Machine-learning estimates, not calculations

## hexagonal lanthanum(III) oxide (#164), I–vacancy pair moving on the O sublattice, triply positive
surrogate DFT-HSE06 results
migration barrier: 1.91 eV

## wurtzite aluminum nitride, Cl–Nb defect pair (Cl_N–Nb_Al)
estimated DFT-HSE06 results
remark: shallow levels aren't counted
trap level E_t − E_v (+/0): 4.24 eV

## diamond cubic Si (Fd-3m), B on Si's site next to interstitial vanadium (V, which isn't a vacancy)
ML-estimated DFT-HSE06 results
binding energy for neutral pair from neutral constituents (positive = bound): 1.54 eV

## corundum aluminium oxide (#167), Cu–vacancy pair moving on the Al sublattice, net charge -5
ML-estimated DFT-r2SCAN results
migration barrier: 2.19 eV